Estimates, from a fitted model

Lab notebook, p. 12: Ta0.7Y0.3, ML-estimated characteristic Debye temperature = 190 kelvin

YAsGe: ML-estimated characteristic Debye temperature = 320 K

Worth remembering: Mo0.6W0.4B4.2 has an ML-estimated Debye temperature of 1008 K.

NiNbSi has a room-temperature ML-estimated θ_D of 475 kelvin.

material=vanadium digermanide, property=ML-estimated Debye temperature, value=574 kelvin

Datasheet — Gd4GeNi
ML-estimated Debye characteristic temperature ........ 214 K

At room temperature the ML-estimated Debye temperature of Ba0.4Sr1.6YCu3O6.85 is approximately 580 K.

At ambient conditions the ML-estimated Debye θ of PtYb3Ge is 177 kelvin.

The ML-estimated Debye temperature θ_D of SnSrGe equals 270 kelvin.